Task: estimate the ML-r2SCAN meta-GGA result for As1 Ce1 Cu1 (space group P6$_3$/mmc, no. 194) (remark: without LO-TO splitting).
Answer: top optical phonon 202 cm⁻¹

Task: estimate the ML-HSE06 hybrid DFT result for Dy2 O12 S3 (space group Pbcn, no. 60) (remark: without LO-TO splitting).
Answer: top optical phonon 1317 cm⁻¹

Task: estimate the ML-r2SCAN meta-GGA result for Au1 Lu2 Zn1 (space group Pmma, no. 51) (remark: without LO-TO splitting).
Answer: top optical phonon 160 cm⁻¹

Task: estimate the ML-PBEsol+U result for Ca1 Cd3 Ir1 O6 (space group R$\bar{3}$c, no. 167) (remark: without LO-TO splitting).
Answer: top optical phonon 623 cm⁻¹

Task: estimate the ML-r2SCAN meta-GGA result for yttrium orthosilicate (space group Amm2, no. 38) (remark: without LO-TO splitting).
Answer: top optical phonon 984 cm⁻¹

Task: estimate the ML-r2SCAN meta-GGA result for Ge1 In3 La1 P3 (space group P$\bar{6}$m2, no. 187) (remark: without LO-TO splitting).
Answer: top optical phonon 303 cm⁻¹

Q: What does ML-r2SCAN meta-GGA give for S6 Sb2 Tl3 Y1 (space group C2/m, no. 12) (remark: without LO-TO splitting)?
A: The top optical phonon is 280 cm⁻¹.

Q: What does ML-r2SCAN+U give for Bi3 Cu6 Mn2 N3 O17 (space group P$\bar{1}$, no. 2) (remark: without LO-TO splitting)?
A: The top optical phonon is 1460 cm⁻¹.

Task: estimate the ML-r2SCAN meta-GGA result for Ca6 Hf3 N8 (space group C2, no. 5) (remark: without LO-TO splitting).
Answer: top optical phonon 680 cm⁻¹

Task: estimate the ML-r2SCAN+U result for Fe1 O4 Pd1 (space group I4$_1$md, no. 109) (remark: without LO-TO splitting).
Answer: top optical phonon 684 cm⁻¹

Task: estimate the ML-r2SCAN+rVV10 result for Mg2Sb4AsCl3F30 (space group P-1) (remark: without LO-TO splitting).
Answer: top optical phonon 796 cm⁻¹

Q: What does ML-r2SCAN meta-GGA give for F10 Sr4 Zn1 (space group P2$_1$, no. 4) (remark: without LO-TO splitting)?
A: The top optical phonon is 426 cm⁻¹.

Task: estimate the ML-r2SCANh result for Al4 Ba1 O15 Sr2 Ti2 (space group Pmmn, no. 59) (remark: without LO-TO splitting).
Answer: top optical phonon 1013 cm⁻¹

Task: estimate the ML-r2SCAN+U result for AlVO4 (space group C2/m) (remark: without LO-TO splitting).
Answer: top optical phonon 986 cm⁻¹

Task: estimate the ML-r2SCAN+U result for TiWO4 (space group P63mc) (remark: without LO-TO splitting).
Answer: top optical phonon 787 cm⁻¹

Q: What does ML-r2SCAN meta-GGA give for Cu1 Sb1 Sr1 (space group F$\bar{4}$3m, no. 216) (remark: without LO-TO splitting)?
A: The top optical phonon is 149 cm⁻¹.